Within ML-hybrid DFT (HSE06), V4Lu3TlO16 in P-4m2, tetragonal is found to have an estimated VBM–CBM gap of 3.74 eV.
Ta15Ni in Cmmm was studied in ML-DFT (r2SCAN), where its estimated VBM–CBM gap equals 0.00 eV.